Estimates, from a fitted model

# ML-estimated index of refraction; ML-estimated Debye θ [kelvin]; ML-estimated mean atomic volume [Å³/atom]; ML-estimated heat of formation [eV/atom]; ML-estimated bulk modulus [GPa]
AsSr(CO3)2 [P21/m] = 1.66 331 13.29 -1.90 44.7
Cs3Al2P2Br19 = 1.84 111 35.5 -1.13 8.6
Sr2SnLi0.26H7.74O8 [P21/c] = 1.65 393 9.95 -1.73 47.4
Cd3Pb10S4I12Br6 = 2.73 123 32.8 -0.71 22.2
Mg(NH3)2Cl2 [Imma] = 1.59 379 11.51 -0.87 23.5
SnC0.85N0.15 [F-43m] = 3.24 378 16.50 0.46 115
Rb2Sr2S3O12 = 1.56 307 15.27 -2.32 37.6
SrFe3H7Cl2O8 = 1.84 366 11.49 -1.50 46.6